Rough figures, taken from calculations and perturbed at random

o-HfO2 (Pca21), Si replacing a Hf atom next to Zr substituting for Hf; approximate HSE06; defect-pair binding energy for Si_Hf(-1) + Zr_Hf(0) → Si_Hf–Zr_Hf(-1) -0.08 eV